# A fitted model's guesses

[ML-r²SCAN] PaScZr2Sb4 (space group P-4): absorptive part of the interband relative permittivity at 2 eV = 14.4
[ML-r²SCAN] HfNb2Cr9N15 (space group Immm): absorptive part of the interband relative permittivity at 2 eV = 10.4
[ML-r²SCAN+rVV10] BaCrAs (space group P4/nmm): absorptive part of the interband relative permittivity at 2 eV = 7.7
[ML-r²SCAN+rVV10] BaZrSb2 (space group R-3m): absorptive part of the interband relative permittivity at 2 eV = 8.0
[ML-r²SCAN+rVV10] Ca9In4Fe2Cu4Sb8 (space group P4/mmm): absorptive part of the interband relative permittivity at 2 eV = 13.3
[ML-r²SCAN] Sr2InSn2 (space group C2/m): absorptive part of the interband relative permittivity at 2 eV = 21.7
[ML-r²SCAN] Ta2NiIn (space group P4/mmm): absorptive part of the interband relative permittivity at 2 eV = 17.7
[ML-r²SCAN] Zr2NbGe (space group P4/mmm): absorptive part of the interband relative permittivity at 2 eV = 22.6
[ML-r²SCAN] Pd3Ga (space group I4/mcm): absorptive part of the interband relative permittivity at 2 eV = 24.1
[ML-r²SCAN] Rh3Au4Zn2 (space group C2/m): absorptive part of the interband relative permittivity at 2 eV = 21.8
[ML-r²SCAN] LaY2NbMo (space group P63/m): absorptive part of the interband relative permittivity at 2 eV = 24.2
[ML-r²SCAN] Ag8GaCu2 (space group C2/m): absorptive part of the interband relative permittivity at 2 eV = 4.08
[ML-r²SCAN] Y3Ni2Sn4 (space group C2/m): absorptive part of the interband relative permittivity at 2 eV = 15.5
[ML-r²SCAN] AgPt3S3 (space group Cmcm): absorptive part of the interband relative permittivity at 2 eV = 14.5
[ML-r²SCAN] CuAu2Sn6 (space group Immm): absorptive part of the interband relative permittivity at 2 eV = 22.4
[ML-r²SCAN] Sr2GaIn3Ag4 (space group P-4m2): absorptive part of the interband relative permittivity at 2 eV = 9.1
[ML-r²SCAN] La3Ti4Al4 (space group Immm): absorptive part of the interband relative permittivity at 2 eV = 23.0
[ML-r²SCAN] MgZn3Al3 (space group P63/m): absorptive part of the interband relative permittivity at 2 eV = 18.2
[ML-r²SCAN] PdIn5Mg4 (space group P4/mmm): absorptive part of the interband relative permittivity at 2 eV = 18.4
[ML-r²SCAN] MnZnSi2 (space group I-4m2): absorptive part of the interband relative permittivity at 2 eV = 19.8
[ML-r²SCAN] MnCu6Zn2 (space group C2/m): absorptive part of the interband relative permittivity at 2 eV = 12.4
[ML-r²SCAN+rVV10] PdSe2 (space group P-3m1): absorptive part of the interband relative permittivity at 2 eV = 27.9
[ML-r²SCAN] Mg3Ni4Ga4 (space group Immm): absorptive part of the interband relative permittivity at 2 eV = 16.4
[ML-r²SCAN] Ca2Rh5B2 (space group R-3m): absorptive part of the interband relative permittivity at 2 eV = 14.1